Rough figures, taken from calculations and perturbed at random.

The energy relative to the main interface site (in place of Si, in the interior of Si) obtained with approximate HSE06 for Ga incorporated on Ge or Si sites at the boundary between the Si0.75Ge0.25 layer and the underlying Si(001) (2D concentration of 1.69×10¹⁴ atoms per cm²) (remark: the alloy is an ordered stand-in) is 0.1 eV.
According to approximate PBE0, the transition level above valence band (0/-1) for a tantalum–yttrium defect pair (Ta(Hf)–Y(Hf)) in HfZrO4 (No. 7, ordered alloy) equals 5.18 eV.
Within approximate r2SCAN, the lowest energy found relative to the nearest pair (charge -1, 4.75 Å apart) for F on O's site next to Mg on Hf's site in HfO2 (Pca21) comes to 0.7 eV.
As for Ag(i) migration in GaAs (+1 charge state), the migration barrier (in all three dimensions) with approximate HSE06 comes out at about 0.3 eV.
For the sulfur–vacancy pair moving on the oxygen sublattice in SrTiO3 (No. 140, tetragonal, +2 charge state), we find the approximate r2SCAN top of the highest hop in which the guest moves to be about 1.1 eV.
For the migration barrier (in all three dimensions) for Ge(i) migration in AlAs (neutral), the approximate HSE06 value is about 0.32 eV.
Estimated energy relative to the main interface site (as an interstitial, in the interface) for O_i at the Si0.75Ge0.25/Si(001) heterointerface (2D concentration of 1.69×10¹⁴ atoms per cm²) (remark: the alloy is an ordered stand-in; a nearly equal site gives another shift) (approximate r2SCAN): about 0.01 eV.
Modelling the antimony–vacancy pair moving on the arsenic sublattice in AlAs (+1 charge state) (remark: The lowest form's or the saddle's largest moves, in the smaller cell and then in HSE06, add up to over 0.8 Å, so HSE06's value is less sure) with approximate r2SCAN, one finds that the top of the highest hop in which the guest moves is about 2.35 eV.
